Estimates, from a fitted model

# ML-estimated shear modulus μ [GPa]; ML-estimated thermal conductivity [W/(m K)]; ML-estimated melting temperature [K]
Re0.92Mo0.08 intermetallic = 167 30.2 3118
Mg2Al25 [P-4n2] = 30.9 82 876
NdHfZr2Al3C6 = 135 14.4 2487
Mn2SnSi [P63/mmc] = 59 8.0 1249
PbFe(SiO3)2 [C2/c] = 50 2.46 1435
barium strontium cadmium antimonide (BaSrCdSb2) = 20.3 0.86 1283
magnesium zinc antimonide (Mg0.7Zn0.3Sb) = 24.5 2.12 950
Na0.95Li0.05Nd2CuSe4 = 25.1 1.18 1415